InRbSe2 (Pmc21) / ML-r²SCAN+rVV10 / estimated band-gap energy 1.6 eV
interface between Ag(111) and Nb2O5(100) (B-type pentoxide type) / ML-r²SCAN+rVV10 with HSE06 band edges / Schottky barrier Φ_n 0.3 eV
a-Ho0.6Si0.4O1.7/4H-SiC interface / ML-r²SCAN with hybrid band edges (remark: a learned potential made the glass; this method failed a lab check; 4f levels left out) / electron tunneling barrier 1.3 eV
CsSc2AgS4 (Cmcm) / ML-r²SCAN+rVV10, without spin-orbit coupling, over all directions / CBM effective mass 1.0 mₑ
YVO4 (Cmcm), Al on O's site / ML-r²SCAN with HSE06 band edges (remark: further charges may be stable) / (+/0) defect level above the top of the valence band 3.6 eV
cubic TiC(100)/cubic MgS(100) interface / ML-r²SCAN+rVV10 (remark: this method failed a lab check) / interface separation energy 0.7 J m-2
ordered CuGa0.5Al0.5O2 (C2/m) / ML-r2SCAN / K_0 177 GPa
Nb2CBi (P-3m1), (10-12) surface / ML-r2SCAN / E_vac − E_F 3.9 eV
Bi2TlCs3 (Ibam), H_i center / an ML model of the study of a defect (r²SCAN+rVV10, against HSE06's band edges) (remark: further charges may be stable) / defect formation energy E_f (E_F at midgap, most favorable chemical potentials) 0.9 eV
LaMnSb2O8 (P-1) / ML-r²SCAN+U / effective mass of a hole (m*_h) 8 mₑ
ordered Sr0.75Ca2.25AsF3 (P3m1), V_Ca center, Δμ at the growth limit of lowest defect ΔH_f / ML-r²SCAN+rVV10 with HSE06 band edges (remark: further charges may be stable) / ΔH_f (E_F = E_VBM + E_g/2) 0.6 eV
glassy (TeO2)0.671(Ta2O5)0.266(TiO2)0.063 / ML-r²SCAN with HSE06's shift (remark: a learned potential made the glass; this method failed a lab check) / estimated Tauc band gap 3.9 eV
glassy (Al2O3)0.73(La2O3)0.27 / ML-r2SCAN (remark: a learned potential made the glass) / static relative permittivity 13
Al6ZnCuLa2 (P1) / ML-r2SCAN / shear modulus μ 52 GPa
a-Hf0.9Sr0.1S1.9/4H-SiC interface / ML-r²SCAN with hybrid band edges (remark: a learned potential made the glass; this method failed a lab check) / electron tunneling barrier 0.3 eV
Ti3Re on amorphous HfO2 / ML-r2SCAN (remark: a learned potential made the glass) / work of adhesion W_ad for rigid separation 3.8 J m-2
Rh (Fm-3m), dilute Ru solute / ML-r2SCAN / solution energy relative to the elemental solute 0.1 eV
Al5As2PSe3 (Pmm2) / ML-r²SCAN+U / shear modulus μ 32 GPa
Ir3Nb2As5 (Imm2) / ML-r2SCAN / estimated band-gap energy 0.0 eV
ordered BaAu2In1.5Ga0.5 (P-4m2) / ML-r2SCAN / ħω_p 4.2 eV
BaPbHf2(BO3)4 (R-3), (01-12) surface / ML-r²SCAN+rVV10 / VBM depth below vacuum 6.6 eV
interface between Al(001) and N-terminated Ta2N(−12−11) (ε-Fe2N type) / ML-r²SCAN+rVV10 (remark: this method failed a lab check) / work of interfacial separation per unit area 2.8 J m-2
amorphous As63Al37 oxide / an ML model of a learned potential / mass density (ρ) 3.3 g/cm³
tetragonal Ba2ZnN2(001) on rhombohedral Ba3As2O8(0001) / ML-r²SCAN+rVV10 with HSE06 band edges / band offset VBM(Ba2ZnN2) − VBM(Ba3As2O8) 4.1 eV
Mo2W2P3Te2 (R3m) / ML-HSE06 / estimated band-gap energy 0.0 eV
Sn2AgSr3 (Pnma) / ML-r2SCAN / shear modulus μ 17 GPa
NiCoMgZn (F-43m), neutral Mg vacancy, Mg-rich / ML-r2SCAN / energy of formation 1.4 eV
ordered BeSnSb1.5P0.5 (C2) / ML-r2SCAN / directionally averaged lattice thermal conductivity κ_l at 300 K for a monoisotopic composition (Peierls–Boltzmann equation, r2SCAN) 18 W/(m·K)
Ir5Ni (Amm2) / ML-r2SCAN / shear modulus μ 155 GPa
H29C27SN9 (P2_1) / ML-r²SCAN+rVV10 / estimated band-gap energy 2.6 eV
HfMo2O8 (C2/c), Mn on Hf's site / ML-r²SCAN with HSE06 band edges (remark: further charges may be stable) / (0/-) defect level above the top of the valence band 2.1 eV
AuGeP (C2) / ML-r2SCAN / K_0 90 GPa